However they are worded, all statements below give machine-learned estimates of the named method's results, not calculations or measurements. Some random noise has been added.

We consider the first-neighbour pair formed by a single Br atom replacing Si and the Se-on-Si substitution in Si (remark: all defects neutral), for which the ML-HSE06 binding energy is 2.54 eV.
As for an added Cr atom on top of the layer paired with substitutional Fe on the W site at nearest-neighbour distance in monolayer WS2 (remark: all defects neutral), the pairwise binding energy with ML-HSE06 comes out at 4.3 eV.
Here the pair stabilization energy (energy saved by combining two neutral defects into a neutral complex) for the nearest-neighbour configuration of H at an interstitial site and H at an interstitial site in SiGe is given by ML-HSE06 as about 2.4 eV.
Estimated relaxed separation energy per unit area for a layer of Au(111) on a substrate of Nb-ended NbB2(0001) (aluminium diboride structure) with 6.0e14 Si atoms per square centimetre sandwiched between them (remark: this method has passed no lab check, and failed one on pairs that react) (ML-r2SCAN+rVV10): 3.1 J/m².
Question: For a complex of interstitial B and one Si atom in place of a host O atom at nearest-neighbour separation in quartz-type GeO2, what is the pair binding energy (neutral charge states, negative if unbound) in ML-HSE06? Answer: 3.5 eV.
Within ML-r2SCAN+rVV10, the relaxed interfacial work of separation for TiN(001) in contact with Mo-ended CuAl2-type Mo2B(001) across an interface containing 12.3 Ti atoms per square nanometre (remark: this method has passed no lab check, and failed one on pairs that react) comes to 3.5 J/m².
The predicted bulk-to-interface transfer energy (dopant energy at the best interface site minus that in the semiconductor) for an extra Au atom between lattice sites at an interface site in the NbIr (relaxed from COD 2310164)/Si(001) stack (remark: an idealized interface), using ML-r2SCAN, is -2.08 eV.
The ML-HSE06 number for the neutral-state binding energy of Hf at a site normally held by Ge and one Ca atom in place of a host Ge atom in adjacent positions in the SiGe (F-43m) lattice is 0.9 eV.
